{"formula": "Y2S3", "sg": "R-3", "case": "at 300 K", "xc": "ML-r²SCAN", "isotopically pure lattice thermal conductivity [W/(m K)]": 4.8}
{"formula": "MgCd2S3", "sg": "No. 160", "xc": "ML-r²SCAN+rVV10", "mean lattice thermal conductivity with one isotope of each element at 300 K by the Boltzmann equation in r2SCAN [W/(m K)]": 8.7}
{"formula": "Y20Ni3H9Pd6", "sg": "No. 71", "xc": "ML-r²SCAN", "bulk modulus [GPa]": 72}
{"formula": "solid solution of fluorine in iridium at a temperature of 900 K", "xc": "ML-r²SCAN", "free energy of segregation to grain boundaries [eV]": -1.46}
{"formula": "Zn2V2O7", "sg": "No. 15", "case": "hydrogen interstitial (H_i)", "xc": "ML-DD-RSH-CAM", "remark": "further charges may be stable", "transition level above valence band (+1/0) [eV]": 2.57}
{"formula": "Ag2SbTe3", "sg": "No. 71", "xc": "ML-r²SCAN+rVV10", "plasma frequency [eV]": 4.72}
{"formula": "Mg2HfN2", "sg": "No. 186", "case": "(0001) surface", "xc": "ML-r²SCAN", "adsorption energy of F by r2SCAN [eV]": -2.88}
{"formula": "FrOH", "sg": "No. 36", "case": "(010) surface", "xc": "ML-r²SCAN", "ionization potential [eV]": 3.67}
{"formula": "MgSiAsP", "sg": "No. 74", "xc": "ML-r²SCAN+rVV10", "electron effective mass [m_e]": 0.32}
{"formula": "amorphous Si0.7P0.3O1.13N0.48 on GaN", "xc": "ML-r²SCAN with hybrid band edges", "remark": "a learned potential made the glass; this method failed a lab check", "electron barrier [eV]": 3.73}
{"formula": "YHf2AuN", "sg": "No. 123", "xc": "ML-r²SCAN", "shear modulus [GPa]": 93}
{"formula": "SrAl4Te7", "sg": "No. 31", "xc": "ML-r²SCAN+rVV10", "electron effective mass [m_e]": 0.54}
{"formula": "VTe2/MoSSe monolayer (Se side down) junction", "xc": "ML-r²SCAN+rVV10", "unrelaxed work of separation [J/m²]": 0.30}
{"formula": "Sr4MnRuO8", "sg": "No. 65", "xc": "ML-r²SCAN+U", "estimated band gap [eV]": 0.36}
{"formula": "Cu2HgGeSeS3", "sg": "Cm", "case": "(010) surface", "xc": "ML-RPBE", "adsorption energy of H by RPBE [eV]": 0.46}
{"formula": "Y8GeP3Te4", "sg": "No. 166", "xc": "ML-r²SCAN+rVV10", "plasma frequency [eV]": 3.57}